crystal & theory & remark & result \\
\hline
interface of In0.9375Ga0.0625As0.9375Sb0.0625 with AlGaSb (87.5% Al), (001) orientation, at the in-plane lattice constant of InAs & ML-HSE06 + spin-orbit coupling & this method failed a lab check & conduction band offset E_c(Al0.875Ga0.125Sb) − E_c(In0.9375Ga0.0625As0.9375Sb0.0625) 1.37 eV \\
interface of SiGe (71.875% Ge) with SiGe (12.5% Ge), (001) orientation, at the in-plane lattice constant of Ge & ML-HSE06 + spin-orbit coupling & this method failed a lab check & conduction band offset E_c(Si0.875Ge0.125) − E_c(Si0.28125Ge0.71875) -0.57 eV \\
interface of In0.3125Ga0.6875As0.3125Sb0.6875 with GaAs, (001) orientation, at the in-plane lattice constant of GaSb & ML-HSE06 + spin-orbit coupling & this method failed a lab check & conduction band offset E_c(GaAs) − E_c(In0.3125Ga0.6875As0.3125Sb0.6875) -0.29 eV \\
In0.0625Al0.25Ga0.6875As/AlAs0.25P0.75 on GaAs(001) & ML-HSE06 + spin-orbit coupling & this method failed a lab check & conduction band offset E_c(AlAs0.25P0.75) − E_c(In0.0625Al0.25Ga0.6875As) -0.38 eV \\
interface of InGaAs (25% In) with AlP, (001) orientation, at the in-plane lattice constant of InP & ML-HSE06 + spin-orbit coupling & this method failed a lab check & conduction band offset E_c(AlP) − E_c(In0.25Ga0.75As) 0.19 eV \\
interface of InGaP (56.25% In) with InAlP (50% In), (001) orientation, at the in-plane lattice constant of Si & ML-HSE06 + spin-orbit coupling & this method failed a lab check & conduction band offset E_c(In0.5Al0.5P) − E_c(In0.5625Ga0.4375P) -0.07 eV \\
GaAs0.4375Sb0.5625/In0.25Al0.25Ga0.5As on InP(001) & ML-HSE06 + spin-orbit coupling & this method failed a lab check & conduction band offset E_c(In0.25Al0.25Ga0.5As) − E_c(GaAs0.4375Sb0.5625) -0.15 eV \\
In0.25Ga0.75As0.625P0.375/Al0.75Ga0.25As on GaAs(001) & ML-HSE06 + spin-orbit coupling & this method failed a lab check & conduction band offset E_c(Al0.75Ga0.25As) − E_c(In0.25Ga0.75As0.625P0.375) 0.27 eV \\
interface of GaAsP (31.25% P) with InGaP (50% In), (001) orientation, at the in-plane lattice constant of In0.25Ga0.75As & ML-HSE06 + spin-orbit coupling & this method failed a lab check & conduction band offset E_c(In0.5Ga0.5P) − E_c(GaAs0.6875P0.3125) 0.07 eV \\
interface of AlGaSb (6.25% Al) with In0.8125Al0.1875As0.9375Sb0.0625, (001) orientation, at the in-plane lattice constant of InP & ML-HSE06 + spin-orbit coupling & this method failed a lab check & conduction band offset E_c(In0.8125Al0.1875As0.9375Sb0.0625) − E_c(Al0.0625Ga0.9375Sb) -0.80 eV \\
interface of AlGaAs (43.75% Al) with SiGe (40.625% Ge), (001) orientation, at the in-plane lattice constant of Si0.5Ge0.5 & ML-HSE06 + spin-orbit coupling & this method failed a lab check & conduction band offset E_c(Si0.59375Ge0.40625) − E_c(Al0.4375Ga0.5625As) -0.41 eV \\
interface of InGaSb (50% In) with ZnSe, (001) orientation, at the in-plane lattice constant of GaSb & ML-HSE06 + spin-orbit coupling & this method failed a lab check & conduction band offset E_c(ZnSe) − E_c(In0.5Ga0.5Sb) -0.18 eV \\
interface of Si0.65625Ge0.21875Sn0.125 with Si0.5Ge0.4375Sn0.0625, (110) orientation, at the in-plane lattice constant of Si0.75Ge0.25 & ML-HSE06 + spin-orbit coupling & this method failed a lab check & conduction band offset E_c(Si0.5Ge0.4375Sn0.0625) − E_c(Si0.65625Ge0.21875Sn0.125) 0.13 eV \\
interface of SiGe (15.625% Ge) with AlPSb (25% Sb), (001) orientation, at the in-plane lattice constant of GaAs & ML-HSE06 + spin-orbit coupling & this method failed a lab check & conduction band offset E_c(AlP0.75Sb0.25) − E_c(Si0.84375Ge0.15625) 0.31 eV \\
interface of InAlAs (68.75% In) with In0.4375Al0.5Ga0.0625As0.75P0.25, (001) orientation, at the in-plane lattice constant of AlP0.5Sb0.5 & ML-HSE06 + spin-orbit coupling & this method failed a lab check & conduction band offset E_c(In0.4375Al0.5Ga0.0625As0.75P0.25) − E_c(In0.6875Al0.3125As) 0.38 eV \\
interface of InP with GaAsSb (68.75% Sb), (110) orientation, at the in-plane lattice constant of InP & ML-HSE06 + spin-orbit coupling & this method failed a lab check & conduction band offset E_c(GaAs0.3125Sb0.6875) − E_c(InP) 0.30 eV \\
interface of AlAsP (56.25% P) with Al0.5625Ga0.4375As0.3125P0.6875, (001) orientation, at the in-plane lattice constant of In0.25Ga0.75P & ML-HSE06 + spin-orbit coupling & this method failed a lab check & conduction band offset E_c(Al0.5625Ga0.4375As0.3125P0.6875) − E_c(AlAs0.4375P0.5625) 0.21 eV \\
interface of InGaSb (12.5% In) with GaSb, (001) orientation, at the in-plane lattice constant of GaAs & ML-HSE06 + spin-orbit coupling & this method failed a lab check & conduction band offset E_c(GaSb) − E_c(In0.125Ga0.875Sb) 0.11 eV \\
interface of InP with Hg0.125Zn0.875Se0.1875Te0.8125, (001) orientation, at the in-plane lattice constant of InAs & ML-HSE06 + spin-orbit coupling & this method failed a lab check & conduction band offset E_c(Hg0.125Zn0.875Se0.1875Te0.8125) − E_c(InP) 0.63 eV \\
interface of GaAs with InAlAs (12.5% In), (001) orientation, at the in-plane lattice constant of GaSb & ML-HSE06 + spin-orbit coupling & this method failed a lab check & conduction band offset E_c(In0.125Al0.875As) − E_c(GaAs) 0.65 eV \\
interface of AlAs with AlGaAs (37.5% Al), (001) orientation, at the in-plane lattice constant of AlAs & ML-HSE06 + spin-orbit coupling & this method failed a lab check & conduction band offset E_c(Al0.375Ga0.625As) − E_c(AlAs) 0.18 eV \\
interface of SiGe (46.875% Ge) with Zn0.8125Mg0.1875S0.125Se0.875, (001) orientation, at the in-plane lattice constant of GaAs & ML-HSE06 + spin-orbit coupling & this method failed a lab check & conduction band offset E_c(Zn0.8125Mg0.1875S0.125Se0.875) − E_c(Si0.53125Ge0.46875) 0.25 eV \\
InAs0.4375P0.5625/MgSe0.9375Te0.0625 on InP(001) & ML-HSE06 + spin-orbit coupling & this method failed a lab check & conduction band offset E_c(MgSe0.9375Te0.0625) − E_c(InAs0.4375P0.5625) 0.96 eV \\
In0.3125Al0.6875Sb/In0.8125Al0.1875As0.9375P0.0625 on InP(001) & ML-HSE06 + spin-orbit coupling & this method failed a lab check & conduction band offset E_c(In0.8125Al0.1875As0.9375P0.0625) − E_c(In0.3125Al0.6875Sb) -0.74 eV \\